Estimated by a model fitted to DFT

According to ML-predicted r2SCAN+rVV10, a CsCl-type HoRh(111)/fluorite-type DyH₂(111) stack has a work of separation of 2.05 J/m².